Estimated by a model fitted to DFT

Compound & Method & Remark & Work of separation [J/m²] \\
\hline
Hf$_2$Si(001)/V$_3$S(100) & surrogate r2SCAN+rVV10 & - & 3.95 \\
Cu$_2$GeTe$_3$(010)/As$_2$Se$_3$(010) & surrogate r2SCAN+rVV10 & this method failed a lab check: work of separation & 0.37 \\
NdB$_6$(111)/Hf$_2$S(10$\bar{1}$0) & surrogate r2SCAN+rVV10 & - & 1.59 \\
film of Zn(0001) on CaO(001) & surrogate r2SCAN+rVV10 & this method failed a lab check: a work of adhesion's change between two substrates & 0.75 \\
BaSiF$_6$(10$\bar{1}$0)/BPO$_4$(100) & surrogate r2SCAN+rVV10 & - & 0.27 \\
ScSb(100)/Sb$_2$Se$_3$(101) & surrogate r2SCAN+rVV10 & this method failed a lab check: work of separation & 0.54 \\
Pd(111)/Mo$_2$C(111) & surrogate r2SCAN+rVV10 & - & 4.25 \\
Ni$_3$B(010)/NiSi(011) & surrogate r2SCAN+rVV10 & - & 4.33 \\